Surrogate-model predictions

estimated HSE06 hybrid DFT gives a complex of N at an interstitial site and a vacancy on the Hf sublattice in monoclinic hafnium oxide [P2₁/c] a binding energy of the complex (energy released on pairing) for neutral pair from neutral constituents of 4.99 eV.